# Neural-network predictions for materials that may not exist

ML-r2SCAN with HSE06 band edges gives PdBi2 on a Si(100) substrate, with interfacial Se (remark: this method failed a lab check) an electron barrier height of 0.48 eV.

ML-r2SCAN+rVV10 predicts that C6H4I2S [P2_1/c, monoclinic] has an estimated VBM–CBM gap of 2.47 eV.

ML-r2SCAN+D3 gives melt-quenched amorphous Ga0.1As0.07Se0.63S0.2 (remark: a learned potential made the glass) an estimated bandgap without tail states of 1.46 eV.

ML-HSE06 predicts that Bi3ScSe6 [P21/c] has an estimated VBM–CBM gap of 1.56 eV.